# Surrogate-model predictions (not simulated directly)

With ML-r2SCAN with HSE06 band edges, we obtain for a vacant potassium site (Va(K)) in KBTe3 (#14) (remark: further charges may be stable) a charge-state transition level (0/-) referenced to the VBM of 0.20 eV.
With ML-r²SCAN, we obtain for TcC3O3F2 (P31) a predicted bandgap of 2.82 eV.
Calculations on ML WSi2N4 supported on NiTe2 with ML-r2SCAN+rVV10 with HSE06 band edges (remark: this method failed a lab check) yield a φBn of 1.59 eV.
With ML-r2SCAN, from the Fermi surface, we obtain for Ca4Pr2In3C6 (Pnma) a mean plasma frequency of 2.26 eV.
Calculations on the (11-22) surface of Mo8Ir2P5 (P63/mmc) with ML-r²SCAN yield a workfunction of 4.52 eV.
With ML-HSE, we obtain for the (010) face of cadmium metaniobate (CdNb2O6) (#60) (from the bulk band edges) a VBM depth below vacuum of 8.69 eV.
Calculations on Ta3MnS8 (#186) with ML-PBEsol + spin-orbit coupling yield an electron-phonon resistivity at 300 K of 151 μΩ cm.
Calculations on ML α-In2Se3 (tetrahedral In down) supported on Sb (0001) with ML-r2SCAN+rVV10 with HSE06 band edges (remark: this method failed a lab check) yield a φBn of 0.42 eV.